Estimates, from a fitted model

Each compound, then its ML-estimated characteristic Debye temperature [K]
AgTbYb: 152
Cr3O2P2Sr2: 370
CaRuSi3: 416
RbSrTe3Y: 174
YZn2Si2: 392
Mo5Si0.8P2.2: 445
AlCu2Pt: 310
LaAuAl4Sn2: 285
NaSb5: 159
Co0.49Cu1.51CrGa: 312
CsCu6RbSe7: 184
Bi4CeCsF14S: 223
Pr0.392La0.588Sb0.81Te1.21: 212
Mg5Ta4: 297
As3YZn3: 303
CaGe2Mg2: 373